TiS3 monolayer/Bi (0001) interface
functional: ML-r2SCAN+rVV10 with HSE06 band edges
remark: this method failed a lab check
n-type Schottky barrier: 0.24 eV

La10GaSi5 (C2), (021) surface
functional: ML-DFT (r2SCAN)
E_vac − E_F: 2.78 eV

CsRb2KCl4 (P1)
functional: ML-r2SCAN+rVV10
hole effective mass: 5.0 m_e

P63mc GaN (10-10) on a F-43m InSb (111)A substrate
functional: ML-r2SCAN+rVV10 with HSE06 band edges
valence band offset E_v(GaN) − E_v(InSb): -2.00 eV